Estimated by a model fitted to DFT

ML-HSE06 predicts that an As atom occupying an Al site next to B replacing an Al atom in w-AlN has a binding energy (positive if they attract) (As_Al(+2) + B_Al(0) → As_Al–B_Al(+2)) of 0.31 eV.
ML-HSE06 predicts that the Zr_Y substitutional defect and one Mg atom in place of a host Y atom on neighbouring sites in bixbyite Y2O3 (remark: shallow levels aren't counted) has a (+1/0) level measured from the valence band maximum of 0.73 eV.
ML-r2SCAN gives Mn migration by the vacancy mechanism in SiC in P63mc (4H, on C's site, paired with a vacancy of C, charge 0) a migration barrier of 4.41 eV.
estimated HSE06 predicts that Fe occupying one Ga site paired with C on the O sublattice at nearest-neighbour distance in β-Ga2O3 has a charge-conserving binding energy for C_O(-1) + Fe_Ga(0) → C_O–Fe_Ga(-1) of 0.12 eV.